Surrogate-model predictions

Compound  Method  Remark  Work of separation [J/m²]
ScPt3(111) (Pm-3m)/Na3As(0001) (P63/mmc) interface  estimated r2SCAN+rVV10  this method failed a lab check: work of separation  1.18
Zr2Si(001) (I4/mcm)/SrMg2Bi2(10-11) (P-3m1) interface  estimated r2SCAN+rVV10  this method failed a lab check: work of separation  1.54
Pnnm CaBr2(100) on Pnma BiF3(100)  estimated r2SCAN+rVV10  -  0.78
In(001) (I4/mmm)/Ti3AlC(110) (Pm-3m) interface  estimated r2SCAN+rVV10  -  3.12
Pm-3m HoTl(100) on P63/mmc Mg(10-11)  estimated r2SCAN+rVV10  -  1.71
Ti2InN(0001) (P63/mmc)/Ta(110) (Im-3m) interface  estimated r2SCAN+rVV10  -  5.05
MgB7(010) (Imma)/Ba2SnO4(001) (I4/mmm) interface  estimated r2SCAN+rVV10  -  1.48
CoAl(110) (Pm-3m)/LaYO3(100) (Pnma) interface  estimated r2SCAN+rVV10  this method failed a lab check: work of separation  1.46
Mo3Ga(110) (Pm-3n)/BaTiO3(210) (P4mm) interface  estimated r2SCAN+rVV10  this method failed a lab check: work of separation  2.39
MoTe2(001) (P21/m)/Li3N(10-10) (P6/mmm) interface  estimated r2SCAN+rVV10  this method failed a lab check: work of separation  0.53
Ni2Si(001) (Pnma)/Cu2O(111) (Pn-3m) interface  estimated r2SCAN+rVV10  this method failed a lab check: work of separation  2.31
Im-3m Fe(110) on I4/m XeIF7(001)  estimated r2SCAN+rVV10  this method failed a lab check: work of separation  0.95
HfB12(100) (Fm-3m)/Cu3TaS4(110) (P-43m) interface  estimated r2SCAN+rVV10  this method failed a lab check: work of separation  1.24
WO2(111) (tugarinovite structure)–Au(001) interface  estimated r2SCAN+rVV10  this method has passed no lab check, and failed one on pairs that react  1.58
K2SO4(100) (Pnma)/Ba5Nb4O15(0001) (P-3m1) interface  estimated r2SCAN+rVV10  -  0.81
CuAl2(101) (I4/mcm)/Bi2GeTe4(0001) (R-3m) interface  estimated r2SCAN+rVV10  this method failed a lab check: work of separation  0.61